At the ML-RPBE level, an In4Au3K(310) slab (P4/mmm) shows a S adsorption energy (RPBE) of -0.65 eV.
According to ML-DFT (r2SCAN), a Cu5Rh2Zr(310) slab (I4/mmm) has a r²SCAN ΔE_ads(F) of -1.80 eV.
According to an ML model of the study of adsorption in HSE06+D4 (starting from r2SCAN's structures), a PtY(021) slab (Cmcm) has an E_ads(S) from HSE06+D4 of -2.72 eV.
According to ML-BEEF-vdW, on RPBE's structures, an AuDyGe(101) slab (Pnma) has a BEEF-vdW oxygen adsorption energy E_ads of -1.76 eV.
According to an ML model of the study of adsorption in HSE06 (starting from r2SCAN's structures), the (110) surface of TbPdGa2 (Cmcm) has a DFT-HSE06 adsorption energy of atomic sulfur of -2.18 eV.
At the ML-RPBE level, a Sn4Fe3(110) slab (C2/m) shows an O adsorption energy (RPBE) of 0.09 eV.
At the ML-RPBE level, a Be4NiHf(11-22) slab (P-6m2) shows a S adsorption energy (RPBE) of -2.91 eV.
According to ML-RPBE, a Cu4Fe3Si(116) slab (I4/mmm) has an O adsorption energy (RPBE) of -0.35 eV.
According to ML-DFT (r2SCAN), the (10-10) surface of Zr2GeC (P63/mmc) has a r²SCAN ΔE_ads(H) of -0.14 eV.
At the ML model of the study of adsorption in HSE06 (starting from r2SCAN's structures) level, the (211) surface of MgZr3O (Pm-3m) shows a CO adsorption energy (HSE06) of -3.37 eV.
According to ML-RPBE, the (100) face of michenerite (PdBiTe) has an O adsorption energy (RPBE) of 1.61 eV.
According to ML-RPBE, an Au3Ag8(100) slab (C2/m) has a H adsorption energy (RPBE) of 0.27 eV.
According to ML-DFT (r2SCAN), a TiZr2N2(10-1) slab (C2/c) has a r²SCAN ΔE_ads(O) of -3.18 eV.
According to ML-DFT (r2SCAN), the (0001) surface of PbAlTeO6 (P-31c) has a r²SCAN adsorption energy of H2O of -0.79 eV.
At the ML-RPBE level, a Mn10Al5H2Pd4(0001) slab (P63/mmc) shows a N adsorption energy (RPBE) of -0.66 eV.
At the ML model of the study of adsorption in HSE06 (starting from r2SCAN+rVV10's structures) level, a FeAsSe(102) slab (P21) shows a CO adsorption energy (HSE06) of -1.57 eV.